Estimates for ideal, clean interfaces

compound	theory	remark	work of separation [J/m²]
F4̄3m BN(110) deposited on P4̄2₁m BaS₃(101)	ML-r2SCAN+rVV10	-	0.59
W₅Si₃(101) (W5Si3 structure) covered by NiAl(110)	ML-r2SCAN+rVV10	this method has passed no lab check, and failed one on pairs that react	3.45
I4₁/amd Sn(110) deposited on P3̄m1 BaMg₂As₂(0001)	ML-r2SCAN+rVV10	this method failed a lab check: work of separation	0.69
VC(110) (rock salt structure) covered by Y(0001)	ML-r2SCAN+rVV10	this method has passed no lab check, and failed one on pairs that react	4.43
Pm-3m NiAl(111) on F-43m InP(111)A	ML-r2SCAN+rVV10	this method failed a lab check: work of separation	2.51
Pm3̄m TbZn(110) deposited on Pm3̄m ScF₃(110)	ML-r2SCAN+rVV10	this method failed a lab check: work of separation	0.9
P42/mnm MgF2(100) on P-3m1 SrMg2Sb2(10-11)	ML-r2SCAN+rVV10	-	0.46
Fm3̄m Ni(100) deposited on P3̄m1 MgBr₂(0001)	ML-r2SCAN+rVV10	this method failed a lab check: work of separation	0.38
F-43m AlSb(110) on Pnma GaO2H(100)	ML-r2SCAN+rVV10	-	0.83
Fm3̄m TaN(100) deposited on R3̄m NaRhO₂(0001)	ML-r2SCAN+rVV10	this method failed a lab check: work of separation	0.48
P6/mmm VB₂(101̄1) deposited on R3̄m RbYS₂(101̄4)	ML-r2SCAN+rVV10	this method failed a lab check: work of separation	0.83
Pa3̄ PdAs₂(100) deposited on F4̄3m TiPtSn(100)	ML-r2SCAN+rVV10	this method failed a lab check: work of separation	2.43
Cmcm ZrSi(001) on P63mc MoN(11-20)	ML-r2SCAN+rVV10	-	3.85
SrF₂(111) (fluorite structure) covered by Li(110)	ML-r2SCAN+rVV10	this method failed a lab check: a work of adhesion's change between two substrates	0.52
P6₃/mmc Tm(101̄1) deposited on Cmcm TaB(010)	ML-r2SCAN+rVV10	-	3.93
Pm3̄m NbIr₃(100) deposited on P4/mmm FePd(101)	ML-r2SCAN+rVV10	-	4.46
Fm3̄m Cu(111) deposited on C2 Ni₅Ge₃(100)	ML-r2SCAN+rVV10	-	3.17
Fm-3m Fe3Si(111) on I4/mmm In(101)	ML-r2SCAN+rVV10	-	2.37
Fm3̄m NaCl(110) deposited on R3̄c InF₃(011̄2)	ML-r2SCAN+rVV10	-	0.97
Pnma IrSi(101) deposited on Fm3̄m PbS(100)	ML-r2SCAN+rVV10	this method failed a lab check: work of separation	1.31
Cmcm Nb₂B₃(111) deposited on P4₂/mnm CrO₂(100)	ML-r2SCAN+rVV10	-	2.51
Fm-3m Pd(100) on Immm Sr2PdO3(001)	ML-r2SCAN+rVV10	this method failed a lab check: work of separation	1.09
BeO(101̄0) (wurtzite structure) covered by Mo(110)	ML-r2SCAN+rVV10	this method failed a lab check: a work of adhesion's change between two substrates	1.14
P2₁/m Ir₄Si₅(101̄) deposited on Pm3̄m RuAl(111)	ML-r2SCAN+rVV10	-	4.59
P6/mmm TiB2(10-11) on P63/mmc Hf(10-10)	ML-r2SCAN+rVV10	-	4.31
P4₁2₁2 Ti₅Si₄(001) deposited on Fd3̄m Pd₁₃Te₃(100)	ML-r2SCAN+rVV10	-	4.4
P4₂/mnm MgF₂(110) deposited on P6₃/mmc Zr₂N₂S(0001)	ML-r2SCAN+rVV10	-	0.71
F4̄3m NiMnSb(111) deposited on Fm3̄m BaF₂(111)	ML-r2SCAN+rVV10	this method failed a lab check: work of separation	1.32
Fm3̄m RbCl(110) deposited on Fm3̄m NaCl(110)	ML-r2SCAN+rVV10	-	0.29
Pm-3m TmMg(100) on I4/mcm Hf2Si(101)	ML-r2SCAN+rVV10	-	2.77
P6₃mc InN(112̄0) deposited on P3₁21 BaZnO₂(011̄2)	ML-r2SCAN+rVV10	-	1.66
P6₃/mmc Lu(0001) deposited on Pnma BaCO₃(001)	ML-r2SCAN+rVV10	this method failed a lab check: work of separation	1.01